# Approximate values from a learned model for real and hypothetical materials (not first-principles results)

Within ML-DFT-HSE06, trigonal KAgPuCl6 (P-31c) is found to have an estimated band gap of 1.89 eV. MnCr2HfS6 (R3) was studied in ML-DFT-HSE06, where its estimated band gap equals 1.41 eV. Within ML-DFT-HSE06, V4WS8 (P63/mmc) is found to have an estimated band gap of 0.45 eV. monoclinic In3FeSb2As2 (C2) was studied in ML-DFT-HSE06, where its estimated band gap equals 0.40 eV. Within ML-GW (G0W0 from r²SCAN), tetragonal ZnB2As2P2 (I4_122) is found to have an estimated band gap of 1.30 eV. Within ML-DFT-HSE06, Mn10Cr3Co2Se20 (Pmmm) is found to have an estimated band gap of 0.00 eV. rhombohedral CaH12C12N2O7 (R-3m) was studied in ML-DFT-HSE06, where its estimated band gap equals 4.22 eV. TlCuAgPtI8 (Pc) was studied in ML-DFT-HSE06, where its estimated band gap equals 0.56 eV. Within ML-DFT-HSE06, Rb3K(CO3)2 (P1) is found to have an estimated band gap of 5.31 eV. Ag8Th3ZrTe12 (P2) was studied in ML-G0W0 with spin-orbit coupling, where its estimated band gap equals 1.39 eV. Within ML-DFT-HSE06, tetragonal LiHgBe2AlTe5 (I4_1/a) is found to have an estimated band gap of 2.35 eV. tetragonal AcAl3Te6 (P4/ncc) was studied in ML-DFT-HSE06, where its estimated band gap equals 2.11 eV. monoclinic Rb2Mg3O4 (C2/c) was studied in ML-DFT-HSE06, where its estimated band gap equals 4.50 eV. tetragonal YNiIrMg2 (I-4m2) was studied in ML-DFT-HSE06, where its estimated band gap equals 0.00 eV. monoclinic Ti6FeGeN2 (P2/m) was studied in ML-DFT-HSE06, where its estimated band gap equals 0.00 eV. Within ML-DFT-HSE06, trigonal FrK2SeF (P-3) is found to have an estimated band gap of 2.86 eV. VCrNi14 (P4/mmm) was studied in ML-DFT-HSE06, where its estimated band gap equals 0.00 eV. monoclinic PbMn2I6 (C2/m) was studied in ML-DFT-HSE06, where its estimated band gap equals 3.33 eV. orthorhombic AgZnPS4 (Pna2_1) was studied in ML-DD-RSH-CAM with spin-orbit coupling, where its estimated band gap equals 3.97 eV. hexagonal KBaLaF6 (P-6) was studied in ML-DFT-HSE06, where its estimated band gap equals 9.24 eV. Within ML-DFT-HSE06, triclinic MgPt2O2(VO4)2 (P1) is found to have an estimated band gap of 2.35 eV. trigonal HgMnAs4O12 (P-31m) was studied in ML-DFT-HSE06, where its estimated band gap equals 2.32 eV. Within ML-DFT-HSE06, trigonal KLiCr2Br8 (P-3) is found to have an estimated band gap of 2.73 eV. triclinic Ti16Sn3IrO40 (P1) was studied in ML-DFT-HSE06, where its estimated band gap equals 1.94 eV.